Surrogate-model predictions

According to surrogate DFT-HSE06, an Y–Li defect pair (Y_Hf–Li_Hf) in HfZrO4 (Pc, monoclinic) (ordered mixed crystal) has a binding energy (> 0 is attractive) for Fermi level at the host's own trapped hole's level of 0.97 eV.
At the ML-predicted DFT-HSE06 level, an O–Be defect pair (O_i–Be_Hf) in monoclinic HfO2 shows a binding energy (> 0 is attractive) for Be_Hf′′ + O_i× -> (Be_Hf–O_i)′′ of 0.89 eV.
According to ML-DFT-HSE06, a vacancy–Be defect pair (V_Zn–Be_Ga) in InGaZnO4 (P2/m, monoclinic) (ordered mixed crystal) has a binding energy (> 0 is attractive) for Be_Ga′ + V_Zn• -> (Be_Ga–V_Zn)× of 0.66 eV.
At the estimated DFT-HSE06 level, a Sn–O defect pair (Sn_W–O_S) in 2H-WS2 (P63/mmc, hexagonal) shows a binding energy (> 0 is attractive) for O_S× + Sn_W′′ -> (O_S–Sn_W)′′ of 0.27 eV.
According to ML-DFT-HSE06, a vacancy of N next to a vacancy of Si in β-Si3N4 (P63/m) has a binding energy (> 0 is attractive) for neutral defects of 5.27 eV.
At the ML-DFT-HSE06 level, a substitutional vanadium impurity at the Si site adjacent to a substitutional Be impurity at the Si site in 4H-SiC (P63mc, hexagonal) shows a binding energy (> 0 is attractive) for Be_Si′′ + vanadium_Si′ -> (Be_Si–vanadium_Si)′′′ of -0.84 eV.
At the ML-DFT-HSE06 level, interstitial Co next to interstitial O in zinc-blende GaAs (F-43m) shows a binding energy (> 0 is attractive) for Co_i• + O_i× -> (Co_i–O_i)• of 0.27 eV.
At the ML-DFT-HSE06 level, interstitial vanadium adjacent to a substitutional Mg impurity at the B site in hexagonal BN shows a binding energy (> 0 is attractive) for neutral defects of 4.67 eV.
According to ML-predicted DFT-HSE06, a P–Ge defect pair (P_O–Ge_Si) in alpha-quartz SiO2 (P3221, trigonal) has a binding energy (> 0 is attractive) for Ge_Si× + P_O′ -> (Ge_Si–P_O)′ of 1.09 eV.
At the ML-predicted DFT-HSE06 level, interstitial Be next to interstitial Cr in diamond cubic Si (Fd-3m) shows a binding energy (> 0 is attractive) for Be_i• + Cr_i• -> (Be_i–Cr_i)•• of 0.39 eV.
At the surrogate DFT-HSE06 level, a P–Hf defect pair (P_Zr–Hf_Zr) in monoclinic ZrO2 shows a binding energy (> 0 is attractive) for Hf_Zr× + P_Zr• -> (Hf_Zr–P_Zr)• of 0.05 eV.
At the estimated DFT-HSE06 level, Mg on Ge's site next to interstitial C in rutile GeO2 (P42/mnm) shows a binding energy (> 0 is attractive) for Mg_Ge′′ + C_i•• -> (Mg_Ge–C_i)× of 2.61 eV.
According to ML-predicted DFT-HSE06, a vacancy–O defect pair (V_Te–O_Te) in CdTe has a binding energy (> 0 is attractive) for Fermi energy at the conduction band edge of 0.36 eV.
According to surrogate DFT-HSE06, Cd on Sn's site next to Sr on Sn's site in rutile SnO2 (P42/mnm) has a binding energy (> 0 is attractive) for Cd_Sn× + Sr_Sn′ -> (Cd_Sn–Sr_Sn)′ of 1.22 eV.
According to surrogate DFT-HSE06, Fe on Ga's site next to I on O's site in β-Ga2O3 (C2/m) has a binding energy (> 0 is attractive) for Fe_Ga• + I_O•• -> (Fe_Ga–I_O)••• of 0.14 eV.
At the ML-DFT-HSE06 level, Sc on Be's site next to interstitial Co in wurtzite BeO (P63mc) shows a binding energy (> 0 is attractive) for Sc_Be• + Co_i′ -> (Sc_Be–Co_i)× of 2.5 eV.
According to surrogate DFT-HSE06, Mg on W's site next to Si on W's site in 2H-WSe2 (P63/mmc) has a binding energy (> 0 is attractive) for neutral defects of 0.76 eV.
According to ML-predicted DFT-HSE06, interstitial vanadium adjacent to a substitutional Li impurity at the Mo site in 2H-MoS2 has a binding energy (> 0 is attractive) for Li_Mo′′ + vanadium_i•• -> (Li_Mo–vanadium_i)× of 2.73 eV.
At the ML-DFT-HSE06 level, a H–La defect pair (H_i–La_Zn) in ZnO shows a binding energy (> 0 is attractive) for Fermi energy at the conduction band edge of -0.22 eV.
At the surrogate DFT-HSE06 level, an O–Be defect pair (O_Al–Be_Al) in rhombohedral LaAlO3 (R-3c, rhombohedral) shows a binding energy (> 0 is attractive) for Be_Al′ + O_Al′′ -> (Be_Al–O_Al)′′′ of 0.03 eV.
At the ML-predicted DFT-HSE06 level, a S–Ag defect pair (S_P–Ag_Ga) in GaP shows a binding energy (> 0 is attractive) for Ag_Ga′ + S_P• -> (Ag_Ga–S_P)× of 0.82 eV.
At the estimated DFT-HSE06 level, a Si–Sc defect pair (Si_Ce–Sc_Ce) in ceria (CeO2) shows a binding energy (> 0 is attractive) for Sc_Ce′ + Si_Ce× -> (Sc_Ce–Si_Ce)′ of 0.35 eV.
At the ML-estimated DFT-HSE06 level, a Zr–Te defect pair (Zr_Al–Te_O) in corundum (Al2O3) shows a binding energy (> 0 is attractive) for Te_O••• + Zr_Al• -> (Te_O–Zr_Al)•••• of -0.57 eV.
At the estimated DFT-HSE06 level, a F–vacancy defect pair (F_i–V_Zn) in ZnTe shows a binding energy (> 0 is attractive) for V_Zn× + F_i• -> (V_Zn–F_i)• of 0.81 eV.
According to ML-DFT-HSE06, a S–O defect pair (S_O–O_La) in hexagonal La2O3 (P-3m1, trigonal) has a binding energy (> 0 is attractive) for O_La′ + S_O× -> (O_La–S_O)′ of 2.1 eV.
At the ML-estimated DFT-HSE06 level, Zr on Zn's site next to interstitial Cr in zinc-blende ZnS (F-43m) shows a binding energy (> 0 is attractive) for Fermi energy at mid-gap of -0.06 eV.
According to ML-DFT-HSE06, a Te–Br defect pair (Te_C–Br_C) in diamond (C) has a binding energy (> 0 is attractive) for Br_C× + Te_C× -> (Br_C–Te_C)× of 3.14 eV.
At the estimated DFT-HSE06 level, a Cr–vacancy defect pair (Cr_i–V_Ca) in alpha-CaF2 shows a binding energy (> 0 is attractive) for V_Ca′′ + Cr_i× -> (V_Ca–Cr_i)′′ of 0.63 eV.
According to surrogate DFT-HSE06, a Cl–Sr defect pair (Cl_i–Sr_Al) in AlN has a binding energy (> 0 is attractive) for Sr_Al× + Cl_i• -> (Sr_Al–Cl_i)• of 0.81 eV.